Predictions of a model fitted to DFT for materials that may not exist (not calculations).

1. film of crystalline W3Ir on amorphous ZrO2, with 7 O/nm² at the interface: ML-DFT-r2SCAN (remark: a learned potential made the glass) unrelaxed W_sep 2.56 J/m2
2. film of crystalline HfNbN2 on amorphous ZrO2, with 4.5 O/nm² at the interface: ML-DFT-r2SCAN (remark: a learned potential made the glass) unrelaxed W_sep 5.25 J/m2
3. film of crystalline Mo3ZrN4 on amorphous ZrO2, with 4.5 O/nm² at the interface: ML-DFT-r2SCAN (remark: a learned potential made the glass) unrelaxed W_sep 4.39 J/m2
4. film of crystalline Hf3WC4 on amorphous HfO2: ML-DFT-r2SCAN (remark: a learned potential made the glass) unrelaxed W_sep 2.05 J/m2
5. film of Hf3Lu on amorphous ZrO2, with 7 O/nm² at the interface: ML-DFT-r2SCAN (remark: a learned potential made the glass) unrelaxed W_sep 3.74 J/m2
6. film of Be on amorphous SiO2: ML-DFT-r2SCAN (remark: a learned potential made the glass) unrelaxed W_sep 1.79 J/m2
7. film of crystalline AlV on amorphous HfO2: ML-DFT-r2SCAN (remark: a learned potential made the glass) unrelaxed W_sep 2.51 J/m2
8. film of crystalline NiW on amorphous ZrO2: ML-DFT-r2SCAN (remark: a learned potential made the glass) unrelaxed W_sep 3.09 J/m2
9. film of crystalline Nb3TaN4 on amorphous SiO2: ML-DFT-r2SCAN (remark: a learned potential made the glass) unrelaxed W_sep 0.46 J/m2
10. crystalline NC on amorphous ZrO2: ML-DFT-r2SCAN (remark: a learned potential made the glass) unrelaxed W_sep 2.05 J/m2
11. largely disordered PtY on amorphous ZrO2: ML-DFT-r2SCAN (remark: a learned potential made the glass) unrelaxed W_sep 4.14 J/m2
12. film of largely disordered Sc3V on amorphous Al2O3: ML-DFT-r2SCAN (remark: a learned potential made the glass) unrelaxed W_sep 4.64 J/m2